Learned estimates of DFT results:

We ran ML-r²SCAN on HfZrNi2 in Amm2, No. 38 and found that its K is 154 GPa.

When TlZn5CdAs3O14 in P-1, No. 2 is calculated with ML-r2SCAN+SOC, the SOC-induced valence-band spin splitting is 0.0 meV.

When KCu2Sn6Se11 in P-3m1, No. 164 is calculated with ML-r²SCAN, the DOS(E_F) is 0.24 per eV per atom.

We ran ML-r2SCAN+SOC on C19H16N2O in P-1 and found that its SOC-induced conduction-band spin splitting is 0 meV.

We ran ML-DD-RSH-CAM on a tin atom occupying a zinc lattice site in Cu2ZnSiTeS3 in Cm, No. 8 (remark: further charges may be stable) and found that its acceptor level (0/−1) below E_c is 0.5 eV.

We ran ML-r²SCAN on La2NbAlC2S2 in Amm2 and found that its average speed of sound is 4.0 km/s.

When SrZnAu3 in Cmcm, No. 63 is calculated with ML-r²SCAN, the unscreened plasma energy (minimum over polarisation directions) is 4.1 eV.

We ran ML-r²SCAN on Ti3Ge2N2 in R-3m, No. 166 and found that its ρ_calc is 5.9 g/cm3.

When Hf5Mg5Cu6Hg4O20 in C2/m is calculated with ML-r2SCAN+U, the largest atomic magnetic moment is 0.4 μB.

When Cu2GeO5 in R-3m, No. 166 is calculated with ML-r2SCAN+U, the Young's modulus is 188 GPa.

When Ca4V3O7 in R-3m, No. 166 is calculated with ML-r2SCAN+rVV10 shifted to the HSE06 gap, the index of refraction at 589 nm is 2.1.

When Ba4PdP2 in I-42d, No. 122 is calculated with ML-r2SCAN+rVV10, the c-axis electron effective mass is 0.6 m_0.